Neither calculated nor measured, every value below is a machine-learned model's estimate of what the named method would find. Some random noise has been added.

The short answer is that the surrogate HSE06 binding energy (cost of moving the two defects far apart, all species neutral) for the centre in zinc-blende CdTe resulting from the capture of the Al interstitial by a vacancy on the Cd sublattice is about 3.6 eV.
System: a defect pair in WS2 (P63/mmc) with an interstitial Hf atom next to Mn substituting for W; functional: surrogate HSE06; neutral-pair binding energy (positive when the pair is more stable than its separate neutral parts): 1.2 eV.
Modelling the 1NN complex of one vanadium atom in an interstitial position with S on the O sublattice in polar orthorhombic HfO2 with surrogate HSE06, one finds that the defect-pair binding energy (all species neutral, positive for attraction) is about 0.4 eV.
The surrogate HSE06 value of the defect-pair binding energy for monoclinic ZrO2 with Ni at an interstitial site sitting right next to substitutional Sc on the Zr site (remark: all defects neutral) is 4.9 eV.
System: the product of the Cu interstitial falling into a vacancy left by a missing Hf atom in monoclinic HfO2 (remark: all defects neutral); functional: surrogate HSE06; defect-pair binding energy: about 7.24 eV.
When Cl occupying one Se site immediately neighbouring one O atom in place of a host Se atom in monolayer MoSe2 is treated with surrogate HSE06, the neutral binding energy (referenced to the two isolated neutral defects, positive if pairing is favoured) is 0.34 eV.
For a complex of In occupying one Hf site and an interstitial Au atom at nearest-neighbour separation in polar orthorhombic HfO2, we find the surrogate HSE06 binding energy (drop in energy from two distant neutral defects to one neutral pair) to be about 1.9 eV.
Surrogate HSE06 pair binding energy (neutral charge states, negative if unbound) for GaP containing Cl at an interstitial site and the Ni interstitial as nearest neighbours: about 1.4 eV.
The surrogate HSE06 data give the neutral-pair binding energy for the Pd_i defect paired with substitutional C on the As site at nearest-neighbour distance in InGaAs2 as 0.98 eV.
Evaluating the neutral complex binding energy for a defect pair in tetragonal SrTiO3 with Te at a site normally held by O next to Bi substituting for Sr with surrogate HSE06 gives 0.39 eV.
For the F_i defect paired with Br substituting for O at nearest-neighbour distance in wurtzite ZnO (remark: all defects neutral), surrogate HSE06 gives the pairwise binding energy as 1.56 eV.
